Estimated by a model fitted to DFT

surrogate HSE06 gives a tin–tin defect pair (Sn_Hf–Sn_Hf) in orthorhombic HfO2 in Pca21 a binding energy (positive if they attract) (Sn_Hf(0) + Sn_Hf(+1) → Sn_Hf–Sn_Hf(+1)) of 0.14 eV.